Estimates for ideal, clean interfaces

TiAl3(001) [I4/mmm] on a Cu3Al(001) [Pmmn] substrate by estimated r2SCAN+rVV10 -> work of separation (WoS) 3.1 J/m²
Fm-3m Pt(110) on Pnma BaSi2O5(100) by estimated r2SCAN+rVV10 (remark: this method failed a lab check: work of separation) -> work of separation (WoS) 0.7 J/m²
ScSe(100) [Fm-3m] on a Cu2SnTe3(121) [Imm2] substrate by estimated r2SCAN+rVV10 -> work of separation (WoS) 0.8 J/m²
Pm-3m TiIr3(110) on Fm-3m ThO2(110) by estimated r2SCAN+rVV10 (remark: this method failed a lab check: work of separation) -> work of separation (WoS) 2.3 J/m²
C49-type TiSi2(001) covered by Al(111) by estimated r2SCAN+rVV10 (remark: this method has passed no lab check, and failed one on pairs that react) -> interfacial cleavage energy 2.1 J/m²
Pt2Si(101) [I4/mmm] on a TbPO4(100) [I4_1/amd] substrate by estimated r2SCAN+rVV10 (remark: this method failed a lab check: work of separation) -> work of separation (WoS) 0.7 J/m²
RuO2(101) [P4_2/mnm] on a Tl(10-10) [P6_3/mmc] substrate by estimated r2SCAN+rVV10 -> work of separation (WoS) 1.1 J/m²
ScAl3C3(0001) [P6_3/mmc] on a Ba3V2O8(0001) [R-3m] substrate by estimated r2SCAN+rVV10 -> work of separation (WoS) 1.6 J/m²